Estimates, from a fitted model

Table. ML-estimated temperature of fusion [K].
Ho$_{26}$In$_{9}$Mo$_{8}$ is 1500
Br$_{21}$Cs$_{9}$HoTb$_{3}$ is 1100
AuI$_{3}$ is 500
CdMnO$_{7}$P$_{2}$ is 1300
Sn$_{0.7859}$Si$_{0.1965}$Te is 850
Cs3Rb6Ti10Ga6 is 930
Rb9Tb3Ho2Br24 is 1000
Cl$_{5}$V is 320
MgZr$_{3}$ is 1500
Ca$_{2}$CdCr$_{3}$P$_{3}$Sb$_{2}$ is 1400
Br$_{7}$K$_{3}$Tc is 750
Ga$_{4}$Ge$_{7}$Yb$_{5}$ is 1200